Machine-learning estimates, not calculations

According to surrogate r2SCAN+rVV10, tetragonal Ti<sub>5</sub>Si<sub>4</sub> (001)/cubic Rh (110) has a work of interfacial separation of 5.31 J m-2. At the surrogate r2SCAN+rVV10 level, the interface between CuPd (110) and B-terminated TaB<sub>2</sub> (0001) (aluminium diboride type) (remark: this method has passed no lab check, and failed one on pairs that react) shows a work of separation (WoS) of 3.48 J m-2. At the surrogate r2SCAN+rVV10 level, tetragonal TaNi<sub>2</sub> (001)/orthorhombic Pd<sub>3</sub>Te<sub>2</sub> (010) shows a work of interfacial separation of 3.17 J m-2. According to surrogate r2SCAN+rVV10, P63mc GaN(10-10) on P-1 CaGe2O5(010) has a work of interfacial separation of 1.13 J m-2. According to surrogate r2SCAN+rVV10, P-3m1 Ni2In3(01-11) on P6/mmm LaZn5(10-10) has a work of interfacial separation of 2.27 J m-2. At the surrogate r2SCAN+rVV10 level, Fd-3m MgAl2O4(100) on P63/mmc LaSeF(10-10) shows a work of interfacial separation of 1.41 J m-2. According to surrogate r2SCAN+rVV10, I4/mmm Pt2Si(112) on Pnma SnS(100) (remark: this method failed a lab check: work of separation) has a work of interfacial separation of 1.15 J m-2. According to surrogate r2SCAN+rVV10, cubic Co<sub>2</sub>MnSi (111)/cubic Cu (100) has a work of interfacial separation of 3.39 J m-2. At the surrogate r2SCAN+rVV10 level, the interface between TiAl (101) and GaN (10−10) (wurtzite type) (remark: this method failed its lab check) shows a work of separation (WoS) of 2.9 J m-2. According to surrogate r2SCAN+rVV10, cubic VN (100)/tetragonal CdSnP<sub>2</sub> (100) (remark: this method failed a lab check: work of separation) has a work of interfacial separation of 0.72 J m-2. At the surrogate r2SCAN+rVV10 level, hexagonal AuSn (10-11)/TiSi<sub>2</sub> (001) (Fddd) shows a work of interfacial separation of 2.14 J m-2. According to surrogate r2SCAN+rVV10, rhombohedral HgIn (01-12)/cubic Pd<sub>3</sub>Sn (111) has a work of interfacial separation of 2.04 J m-2. According to surrogate r2SCAN+rVV10, rhombohedral RbNdS<sub>2</sub> (10-14)/trigonal MgBr<sub>2</sub> (0001) has a work of interfacial separation of 0.22 J m-2. At the surrogate r2SCAN+rVV10 level, hexagonal WN (0001)/cubic K<sub>2</sub>Te (110) (remark: this method failed a lab check: work of separation) shows a work of interfacial separation of 1.32 J m-2. At the surrogate r2SCAN+rVV10 level, W (110) (Im-3m)/tetragonal CuInS<sub>2</sub> (103) (remark: this method failed a lab check: work of separation) shows a work of interfacial separation of 2.6 J m-2. At the surrogate r2SCAN+rVV10 level, hexagonal TaB<sub>2</sub> (0001)/orthorhombic GdAlO<sub>3</sub> (110) (remark: this method failed a lab check: work of separation) shows a work of interfacial separation of 1.94 J m-2. At the surrogate r2SCAN+rVV10 level, P6/mmm TaB2(10-12) on Imma SiB3(100) (remark: this method failed a lab check: work of separation) shows a work of interfacial separation of 3.92 J m-2. At the surrogate r2SCAN+rVV10 level, orthorhombic Ir<sub>2</sub>Si (001)/cubic Cr<sub>3</sub>Si (110) shows a work of interfacial separation of 5.67 J m-2. At the surrogate r2SCAN+rVV10 level, tetragonal Ni<sub>3</sub>P (110)/cubic BaS (100) (remark: this method failed a lab check: work of separation) shows a work of interfacial separation of 0.94 J m-2. At the surrogate r2SCAN+rVV10 level, cubic ZrN (100)/tetragonal BaCu<sub>2</sub>O<sub>2</sub> (112) (remark: this method failed a lab check: work of separation) shows a work of interfacial separation of 1.81 J m-2. At the surrogate r2SCAN+rVV10 level, cubic Fe<sub>3</sub>Al (110)/cubic Co<sub>2</sub>MnSi (110) shows a work of interfacial separation of 5.19 J m-2. At the surrogate r2SCAN+rVV10 level, F-43m GaAs(100) on Pmna PdP2O6(010) shows a work of interfacial separation of 0.68 J m-2. At the surrogate r2SCAN+rVV10 level, BaNb₄O₆(001) deposited on K₂PtCl₆(100) (remark: this method failed a lab check: work of separation) shows a work of interfacial separation of 0.95 J m-2. At the surrogate r2SCAN+rVV10 level, cubic K<sub>2</sub>O (111)/cubic PbSe (111) shows a work of interfacial separation of 0.76 J m-2. According to surrogate r2SCAN+rVV10, tetragonal MoSi<sub>2</sub> (001)/cubic NdSb (100) has a work of interfacial separation of 1.81 J m-2. At the surrogate r2SCAN+rVV10 level, the interface between Sr (001) and BaO-terminated BaSnO<sub>3</sub> (001) (cubic perovskite type) (remark: this method failed a lab check: a work of adhesion's change between two substrates) shows a work of separation (WoS) of 0.88 J m-2. At the surrogate r2SCAN+rVV10 level, Cu(001) on Na2O(110) (antifluorite structure) (remark: this method failed a lab check: a work of adhesion's change between two substrates) shows a work of separation (WoS) of 1.1 J m-2. At the surrogate r2SCAN+rVV10 level, Pm-3m FeCo(110) on P4/mbm Hf3Ge2(100) shows a work of interfacial separation of 3.75 J m-2. At the surrogate r2SCAN+rVV10 level, orthorhombic V<sub>3</sub>B<sub>4</sub> (001)/rhombohedral Sb (0001) shows a work of interfacial separation of 2.01 J m-2. At the surrogate r2SCAN+rVV10 level, Pd(111) on Mo2N(001) (anti-anatase structure) (remark: this method has passed no lab check, and failed one on pairs that react) shows a work of separation (WoS) of 3.77 J m-2. According to surrogate r2SCAN+rVV10, hexagonal MnSb (10-10)/trigonal Mg<sub>3</sub>Sb<sub>2</sub> (0001) (remark: this method failed a lab check: work of separation) has a work of interfacial separation of 0.75 J m-2. According to surrogate r2SCAN+rVV10, cubic Rh (111)/cubic Co<sub>2</sub>MnGe (110) has a work of interfacial separation of 4.67 J m-2.